Learned estimates of DFT results for materials that may not exist (not first-principles results)

Within ML-r2SCAN+rVV10, a (103)-oriented surface of YCuGe2P4 (I-42m) is found to have a surface energy of 0.85 J/m².
The (110) surface of LiGaSi (F-43m) was studied in ML-r2SCAN, where its surface energy equals 0.91 J/m².